# Machine-learning estimates

ZrPdAlAu [Pmn21], (012) surface | ML-r²SCAN | surface energy γ: 1.63 J/m2
Ca2Cu2Sn(0 1 0) [C2/c, no. 15] | ML-r²SCAN | surface energy γ: 0.90 J/m2
K2Cu3S2Br(10-14) [R-3m, no. 166] | ML-r2SCAN+rVV10 | surface energy γ: 0.34 J/m2
Ca5TiN4F2 [Amm2], (111) surface | ML-r²SCAN | surface energy γ: 0.94 J/m2
W31Cd(2 1 1) [Fm-3m, no. 225] | ML-r²SCAN | surface energy γ: 3.65 J/m2
RbSr7Cu8O16(1 0 1) [Cm, no. 8] | ML-r²SCAN | surface energy γ: 0.91 J/m2
C4H11NO3S [P21/c], (10-4) surface | ML-r²SCAN | surface energy γ: 0.15 J/m2
ZnC4Pb2O4·2H2O [P21/c], (100) surface | ML-r2SCAN+rVV10 | surface energy γ: 0.29 J/m2
LaMn2In5(1 0 1) [I4/mmm, no. 139] | ML-r²SCAN | surface energy γ: 0.88 J/m2
Sc4GeMg2 [R-3m], (10-17) surface | ML-r²SCAN | surface energy γ: 1.07 J/m2
Na2PdAs4S8 [P-3m1], (01-12) surface | ML-r2SCAN+rVV10 | surface energy γ: 0.30 J/m2
BeAl3As3S [Pmn21], (120) surface | ML-r²SCAN | surface energy γ: 0.68 J/m2
BaRh2AsP(1 0 0) [Cmcm, no. 63] | ML-r²SCAN | surface energy γ: 0.90 J/m2
Be5Ga5Ir2(1 1 0) [F-43m, no. 216] | ML-r²SCAN | surface energy γ: 1.23 J/m2
Y2O [R-3m], (0001) surface | ML-r²SCAN | surface energy γ: 0.96 J/m2
VIr3In2 [P4/mmm], (111) surface | ML-r²SCAN | surface energy γ: 1.63 J/m2
MgCdZnAs2(1 0 1) [P4_2/nmc, no. 137] | ML-r²SCAN | surface energy γ: 0.52 J/m2
Ba5As4P4 [C2/m], (010) surface | ML-r²SCAN | surface energy γ: 0.59 J/m2
Ba2SnTe5(0 0 1) [Pnma, no. 62] | ML-r²SCAN | surface energy γ: 0.28 J/m2
(BrOF2)(PF6) [Pna21], (100) surface | ML-r2SCAN+rVV10 | surface energy γ: 0.14 J/m2
AsOF(1 0 1) [Pnma, no. 62] | ML-r²SCAN | surface energy γ: 0.08 J/m2
LiGaS2 [P-4m2], (100) surface | ML-r2SCAN+rVV10 | surface energy γ: 0.68 J/m2
Y2Rh3AuZn2 [P4/mmm], (001) surface | ML-r2SCAN+rVV10 | surface energy γ: 1.65 J/m2
GeSi2P4(2 1 4) [P-1, no. 2] | ML-r2SCAN+rVV10 | surface energy γ: 0.89 J/m2